Machine-learning estimates for possibly hypothetical materials:

Calculations on glassy ZnMgSiOx (Zn:Mg:Si = 67:22:11) with ML-r2SCAN (remark: a learned potential made the glass) yield a static dielectric constant of 10.6.
With ML-r2SCAN, we obtain for glassy aluminum indium oxide (Al0.81In0.19O1.5) (remark: a learned potential made the glass) a static dielectric constant of 9.9.
Calculations on glassy Ge–As–Se (49 at.% Ge, 9 at.% As and 42 at.% Se) with ML-r2SCAN (remark: a learned potential made the glass) yield a static dielectric constant of 20.0.
Calculations on glassy Sr-Zr-Nb-Al-O-N (cation ratio Sr:Zr:Nb:Al = 44:33:20:3, N/(N+O) = 0.22) with ML-r2SCAN (remark: a learned potential made the glass) yield a static dielectric constant of 17.3.
Calculations on glassy Zr-Hf-Si-O-N (cation ratio Zr:Hf:Si = 57:27:16, N/(N+O) = 0.36) with ML-r2SCAN (remark: a learned potential made the glass) yield a static dielectric constant of 23.0.
Calculations on glassy Hf-Sc-O-N (cation ratio Hf:Sc = 89:11, N/(N+O) = 0.29) with ML-r2SCAN (remark: a learned potential made the glass) yield a static dielectric constant of 22.8.
With ML-r2SCAN, we obtain for glassy ZnSiSnGaOx (Zn:Si:Sn:Ga = 37:29:27:7) (remark: a learned potential made the glass) a static dielectric constant of 10.3.
With ML-r2SCAN, we obtain for amorphous Ti54Si26W20 oxide (remark: a learned potential made the glass) a static dielectric constant of 13.0.
With ML-r2SCAN, we obtain for amorphous In49Hf28Mo15Ga8 oxide (remark: a learned potential made the glass) a static dielectric constant of 17.0.
With ML-r2SCAN, we obtain for amorphous Ti74Sn21Al5 oxide (remark: a learned potential made the glass) a static dielectric constant of 24.4.
With ML-r2SCAN, we obtain for glassy ZrHfBiTeOx (Zr:Hf:Bi:Te = 32:29:29:10) (remark: a learned potential made the glass) a static dielectric constant of 22.0.
Calculations on glassy TiBaSiBiOx (Ti:Ba:Si:Bi = 50:27:15:8) with ML-r2SCAN (remark: a learned potential made the glass) yield a static dielectric constant of 17.0.
Calculations on glassy SiKGaOx (Si:K:Ga = 64:23:13) with ML-r2SCAN (remark: a learned potential made the glass) yield a static dielectric constant of 5.58.
With ML-r2SCAN, we obtain for glassy WHfOx (W:Hf = 71:29) (remark: a learned potential made the glass) a static dielectric constant of 10.9.
With ML-r2SCAN, we obtain for glassy SrTiLaOx (Sr:Ti:La = 65:31:4) (remark: a learned potential made the glass) a static dielectric constant of 14.7.
Calculations on glassy Ge–Sb–Te–Se (17 at.% Ge, 14 at.% Sb, 42 at.% Te and 27 at.% Se) with ML-r2SCAN (remark: a learned potential made the glass) yield a static dielectric constant of 22.9.
Calculations on glassy Ge–Sb–Te–Se (32 at.% Ge, 12 at.% Sb, 46 at.% Te and 10 at.% Se) with ML-r2SCAN (remark: a learned potential made the glass) yield a static dielectric constant of 33.0.
Calculations on glassy Ge–Te (39 at.% Ge and 61 at.% Te) with ML-r2SCAN (remark: a learned potential made the glass) yield a static dielectric constant of 30.2.
With ML-r2SCAN, we obtain for glassy BAlTeYOx (B:Al:Te:Y = 32:29:26:13) (remark: a learned potential made the glass) a static dielectric constant of 10.2.
With ML-r2SCAN, we obtain for amorphous Fe74Cr26 oxide (remark: a learned potential made the glass) a static dielectric constant of 16.1.
With ML-r2SCAN, we obtain for glassy GeZnOx (Ge:Zn = 52:48) (remark: a learned potential made the glass) a static dielectric constant of 10.1.
Calculations on glassy ZrPBOx (Zr:P:B = 57:27:16) with ML-r2SCAN (remark: a learned potential made the glass) yield a static dielectric constant of 12.7.
Calculations on amorphous Sn63Si27In10 oxide with ML-r2SCAN (remark: a learned potential made the glass) yield a static dielectric constant of 11.5.
With ML-r2SCAN, we obtain for glassy As–Sb–Se (31 at.% As, 34 at.% Sb and 35 at.% Se) (remark: a learned potential made the glass) a static dielectric constant of 25.5.
With ML-r2SCAN, we obtain for amorphous Na69Ta31 oxide (remark: a learned potential made the glass) a static dielectric constant of 10.8.
With ML-r2SCAN, we obtain for glassy Ge–Te (33 at.% Ge and 67 at.% Te) (remark: a learned potential made the glass) a static dielectric constant of 28.6.
With ML-r2SCAN, we obtain for glassy TiZrAlOx (Ti:Zr:Al = 71:18:11) (remark: a learned potential made the glass) a static dielectric constant of 26.6.
Calculations on amorphous Ge41As5Se54 with ML-r2SCAN (remark: a learned potential made the glass) yield a static dielectric constant of 15.2.
Calculations on glassy Sb–Se–S (67 at.% Sb, 8 at.% Se and 25 at.% S) with ML-r2SCAN (remark: a learned potential made the glass) yield a static dielectric constant of 36.3.
With ML-r2SCAN, we obtain for glassy Si-Ba-Te-O-N (cation ratio Si:Ba:Te = 90:5:5, N/(N+O) = 0.68) (remark: a learned potential made the glass) a static dielectric constant of 8.2.
Calculations on glassy AlSnWOx (Al:Sn:W = 46:43:11) with ML-r2SCAN (remark: a learned potential made the glass) yield a static dielectric constant of 11.9.
Calculations on glassy InSiAlOx (In:Si:Al = 75:14:11) with ML-r2SCAN (remark: a learned potential made the glass) yield a static dielectric constant of 13.6.